Estimates for ideal, clean interfaces

ML-predicted r²SCAN+rVV10 gives CrB-type NiB(010)/polar orthorhombic ZrO<sub>2</sub>(110) (remark: this method failed a lab check: work of separation) a work of separation W<sub>sep</sub> of 1.17 J/m2.
ML-predicted r²SCAN+rVV10 predicts that P63/mmc NbSe2(0001) on I4/mmm ZrAl3(001) has a work of separation W<sub>sep</sub> of 1.42 J/m2.
ML-predicted r²SCAN+rVV10 gives R-3m PdCoO2(01-12) on P63/mmc Cr2AlC(10-10) a work of separation W<sub>sep</sub> of 2.54 J/m2.
ML-predicted r²SCAN+rVV10 gives L12 TmIn<sub>3</sub>(110)/tetragonal Mo<sub>3</sub>B<sub>2</sub>(100) a work of separation W<sub>sep</sub> of 3.17 J/m2.
ML-predicted r²SCAN+rVV10 predicts that I4/mmm CsAuCl3(001) on Cmc21 K2Se3(010) has a work of separation W<sub>sep</sub> of 0.39 J/m2.
ML-predicted r²SCAN+rVV10 predicts that cubic MgSe<sub>2</sub>(100)/orthorhombic Ca<sub>3</sub>SiO(100) has a work of separation W<sub>sep</sub> of 1.55 J/m2.
ML-predicted r²SCAN+rVV10 predicts that hexagonal CuS(0001)/hcp Er(0001) has a work of separation W<sub>sep</sub> of 5.3 J/m2.
ML-predicted r²SCAN+rVV10 gives a TiN(001) coating on GaN(11−20) (remark: this method failed its lab check) a work of separation W<sub>sep</sub> of 1.19 J/m2.